Estimates, from a fitted model

# ML-estimated modulus of rigidity [GPa]; ML-estimated melting temperature [K]; ML-estimated Debye characteristic temperature [kelvin]; ML-estimated thermal conductivity [W m⁻¹ K⁻¹]; ML-estimated modulus of compression [GPa]
Fe2 Mg1 51 1360 409 21.2 100
Bi2 Fe3 O12 Si3 46.1 1368 415 1.81 90
Ge1 Ti1 77 1821 473 7.8 130
Ba1 Cs1 F3 16.1 1282 220 1.55 37
Sc2CoO4 74 2392 596 6.8 180
Rh2B (I4/mcm) 76 1616 375 20.1 250
Al6 P1 40.0 966 465 34.2 80
EuTl2F5 14.4 967 177 1.15 34
Pr0.25Gd0.75 20.0 1362 166 6.7 35
As1 Nb1 O4 35.9 1098 365 2.01 57
As7 Li3 18.1 789 269 2.33 30
Nb₀.₀₅Pd₀.₉₅ 51 1700 279 39.7 190
As₁₀.₃B₂.₇ 34.6 940 312 9.5 55
As2Ba2Mg 20.9 1529 214 1.05 37
In2 O12 Se3 Ti3 35.2 1293 352 1.79 70
TiLa12 13.8 1029 142 6.3 29